These calculated values have been blurred a little, so none is exact.

This section concerns MgSe0.8125Te0.1875/Hg0.625Cd0.375S0.875Te0.125 on InP(001), whose conduction band discontinuity ΔE_c (positive if higher in Hg0.625Cd0.375S0.875Te0.125) in approximate HSE06 + SOC is about -2.09 eV.
At the approximate HSE06 + SOC level, the conduction band discontinuity ΔE_c (positive if higher in Hg0.625Cd0.375S0.875Te0.125) for the Cd0.1875Mg0.8125S0.0625Se0.9375/Hg0.625Cd0.375S0.875Te0.125 heterojunction grown on InP(001) is -1.4 eV.
We consider GaAs0.625Sb0.375/InP on InP(110), for which the approximate HSE06 + SOC conduction band discontinuity ΔE_c (positive if higher in InP) is 0.4 eV.
Within approximate HSE06 + SOC, the conduction band discontinuity ΔE_c (positive if higher in AlAs0.1875Sb0.8125) for the In0.1875Ga0.8125Sb/AlAs0.1875Sb0.8125 heterojunction grown on InAs(001) comes to 0.7 eV.
For a system consisting of the β-Al0.5In0.5GaO3/β-Al0.25In0.25Ga1.5O3 heterojunction grown on β-Ga2O3(010), the approximate dielectric-dependent hybrid + SOC conduction band discontinuity ΔE_c (positive if higher in β-Al0.25In0.25Ga1.5O3) is about 0.25 eV.
